Machine-learning estimates, not calculations

| formula | symmetry | case | method | pair binding energy for (Cu_Ge–Ga_Ge)^2- formed from Cu_Ge^- + Ga_Ge^- (positive means attraction) [eV] |
|---|---|---|---|---|
| rutile GeO2 | P42/mnm | Cu on Ge's site next to Ga on Ge's site | surrogate HSE06 | -0.15 |